Formula & Symmetry & Case & Functional & Result \\
\hline
CsSr(BF$_{4}$)(SO$_{4}$) & No. 59 & (100) face & ML-r²SCAN & ionization energy 6.90 eV \\
BaCaAl$_{2}$O$_{5}$ & No. 5 & (001) face & ML-RPBE & adsorption energy of H by RPBE 0.80 eV \\
Sr$_{2}$MgPd$_{2}$ & No. 71 & (001) face & ML-RPBE & adsorption energy of CO by RPBE -0.71 eV \\
Fm-3m CaO(100) on F-43m SiC(100), fit 2 & - & - & ML-r2SCAN+rVV10 with HSE06 band edges & valence offset (film less substrate) -2.07 eV \\
Ba2LaNbO6 & C2/m & (111) surface, from the bulk band edges & ML-r²SCAN & ionization energy 5.60 eV \\
GdAuO$_{3}$ & No. 57 & (140) face & ML-r²SCAN & ionization energy 5.86 eV \\
Sr6Co2S & Pnnm & - & ML-r²SCAN & plasma frequency 1.24 eV \\
Ag$_{2}$VO$_{2}$(AsO$_{4}$) & No. 1 & (10-2) face, from the bulk band edges & ML-r²SCAN & ionization energy 6.80 eV \\